Crystal	Space group	System	Functional	Remark	Transition level above valence band (0/-1) [eV]
Mg2SSe	C2	N on Se's site	ML-HSE	further charges may be stable	0.94
ZnCaO₂	Pmc2₁, No. 26	substitutional Li on the Zn site (Li_{Zn})	ML-HSE	further charges may be stable	0.71
TiLiKF₆	P312, No. 149	F self-interstitial (Fᵢ)	ML-r2SCAN with HSE06 band edges	further charges may be stable	3.05
SnZn₂O₄	Imma, No. 74	substitutional F on the O site (F_{O})	ML-r2SCAN with HSE06 band edges	further charges may be stable	3.16
BiI₃	P3̄1m, No. 162	substitutional Ge on the Bi site (Ge_{Bi})	ML-r2SCAN+rVV10 with HSE06 band edges	further charges may be stable	1.06
SrAu2O4	I41/a	Sb on O's site	ML-r2SCAN with HSE06 band edges	further charges may be stable	2.39
TaInO₄	P2/c, No. 13	substitutional Ti on the In site (Ti_{In})	ML-DD-RSH-CAM	further charges may be stable	5.65
Cd₃Mg₂SeS₄	I4̄m2, No. 119	Se vacancy defect (Vac_{Se})	ML-r2SCAN with HSE06 band edges	further charges may be stable	2.78
SnS2	P-3m1	Sb on Sn's site	ML-r2SCAN+rVV10 with HSE06 band edges	further charges may be stable	1.80
Zn2SiO4	Fd-3m	N on O's site	ML-HSE	further charges may be stable	2.00
Ga₄BeAs₄Se	R3m, No. 160	substitutional Cr on the Ga site (Cr_{Ga})	ML-HSE	further charges may be stable	0.67
AlInSb₂	P4̄m2, No. 115	substitutional Mg on the In site (Mg_{In})	ML-HSE	further charges may be stable	0.02